Machine-learning estimates, not calculations

[estimated HSE06 hybrid DFT] wurtzite gallium mononitride (space group No. 186), (Zn(Ga)–Mn(Ga)) defect complex (remark: shallow levels aren't counted): (-/2-) CTL above the VBM = 2.28 eV
[ML-estimated HSE06 hybrid DFT] beta-Si3N4 (space group P63/m), Si on N's site next to interstitial Na: Eb for Si(N)⁻ + Naᵢ⁺ → (Si(N)–Naᵢ)⁰ (energy released on pairing) = 1.01 eV
[ML-HSE06 hybrid DFT] monoclinic hafnium(IV) oxide, (Kᵢ–Lu(Hf)) defect complex: Eb for Lu(Hf)⁻ + Kᵢ⁻ → (Lu(Hf)–Kᵢ)²⁻ (energy released on pairing) = 0.05 eV
[surrogate HSE06 hybrid DFT] 3C-carborundum (space group No. 216), (S(Si)–N(C)) defect complex: Eb for p-type limit, EF = Ev (energy released on pairing) = -1.69 eV
[ML-estimated r2SCAN meta-GGA] monoclinic zirconium(IV) oxide (space group No. 14), interstitial Re diffusion, q = +3: migration barrier = 2.96 eV
[ML-predicted HSE06 hybrid DFT] ZnTe (space group F-43m), interstitial Cu next to interstitial H: Eb for Cuᵢ⁺ + Hᵢ⁻ → (Cuᵢ–Hᵢ)⁰ (energy released on pairing) = 0.79 eV
[surrogate r2SCAN meta-GGA] wurtzite aluminium nitride (space group No. 186), interstitial Hf diffusion, q = +4: migration barrier = 1.86 eV
[ML-estimated r2SCAN meta-GGA] Ga2O3 (space group C2/m), Br migration by the vacancy mechanism, β-phase, on O's site, paired with a vacancy of O, charge +1: migration barrier = 3.59 eV
[estimated HSE06 hybrid DFT] alpha-Al2O3 (space group R-3c), Sr on Al's site next to interstitial Mn: Eb for p-type limit, EF = Ev (energy released on pairing) = -0.09 eV
[ML-predicted HSE06 hybrid DFT] zinc blende gallium monoarsenide (space group No. 216), (La(Ga)–Ga(As)) defect complex: Eb for Ga(As)⁻ + La(Ga)⁰ → (Ga(As)–La(Ga))⁻ (energy released on pairing) = 0.21 eV
[surrogate HSE06 hybrid DFT] α-quartz silicon(IV) oxide (space group No. 154), vanadium interstitial next to the Be interstitial (remark: shallow levels aren't counted): (4+/3+) CTL above the VBM = 2.29 eV
[ML-HSE06 hybrid DFT] bixbyite diindium trioxide (space group No. 206), (Clᵢ–C(O)) defect complex (remark: shallow levels aren't counted): (5+/3+) CTL above the VBM = 1.76 eV
[surrogate HSE06 hybrid DFT] diamond cubic elemental silicon (space group No. 227), (Mnᵢ–P(Si)) defect complex: Eb for P(Si)⁺ + Mnᵢ⁰ + e⁻ → (P(Si)–Mnᵢ)⁰ (energy released on pairing) = 0.38 eV
[estimated HSE06 hybrid DFT] zinc blende gallium monophosphide, (Te(P)–Li(Ga)) defect complex (remark: shallow levels aren't counted): (0/-) CTL above the VBM = 0.26 eV
[ML-HSE06 hybrid DFT] B4 zinc monoxide, (Mnᵢ–Sn(Zn)) defect complex (remark: shallow levels aren't counted): (+/0) CTL above the VBM = 2.33 eV